Crystal, Symmetry, Case, Method, Migration barrier [eV]
tetragonal ordered Hf0.125Ti0.875O2, P-42m, "hafnium vacancy migration, ion charge: 2, path: the easiest", ML-HSE06 on a learned potential's paths, 2.3
orthorhombic SrZnGa2S5, Pna21, "strontium hopping between interstitial positions, ion charge: 1, path: the easiest", ML-HSE06 on a learned potential's paths, 1.0
monoclinic NiC4O4·4H2O, C2/c, "oxygen vacancy migration, ion charge: -2, path: the easiest", ML-r²SCAN on a learned potential's paths, 0.8
tetragonal ordered GaSb0.5As0.5, P-4m2, "gallium hopping between interstitial positions, ion charge: 3, path: the easiest", ML-HSE06 on a learned potential's paths, 0.6
monoclinic La6Gd2O11, Pm, "gadolinium hopping between interstitial positions, ion charge: 1, path: the easiest", ML-r²SCAN on a learned potential's paths, 1.6
orthorhombic Li6MgTe4, Cmcm, "tellurium vacancy migration, ion charge: -2, path: the easiest", ML-HSE06 on a learned potential's paths, 1.1
orthorhombic Cs4FeSbO6, Amm2, "cesium vacancy migration, ion charge: 2, path: the easiest", ML-r²SCAN+U on a learned potential's paths, 0.6
YFe2GaC, Cmcm, "C migration by the vacancy mechanism, path: the easiest", ML-r²SCAN on a learned potential's paths, 2.4
alumotantite (aluminum tantalate), -, "aluminum vacancy migration, ion charge: 3, path: the easiest", ML-HSE06 on a learned potential's paths, 1.8
CdGa2O4, Fd-3m, "O migration by the vacancy mechanism, charge: -2, path: the easiest", ML-HSE06 on a learned potential's paths, 0.8
Dy(OH)3, P63/m, "H migration by the vacancy mechanism, charge: 2, path: the easiest", ML-r²SCAN on a learned potential's paths, 0.5
orthorhombic SrS (strontium sulfide), Pnma, "sulfur vacancy migration, ion charge: -2, path: the easiest", ML-r²SCAN+rVV10 on a learned potential's paths, 1.4
tetragonal HfTi4Nb2C2N2, I-4, "carbon vacancy migration, path: the easiest", ML-r²SCAN on a learned potential's paths, 3.8
cubic CuRh2, Fm-3m, "rhodium vacancy migration, path: the easiest", ML-r²SCAN on a learned potential's paths, 1.5
kotoite-type nickel orthoborate, -, "nickel vacancy migration, ion charge: 2, path: the easiest", ML-r²SCAN+U on a learned potential's paths, 1.7
K2N, Fmmm, "N migration by the vacancy mechanism, path: the easiest", ML-r²SCAN on a learned potential's paths, 1.0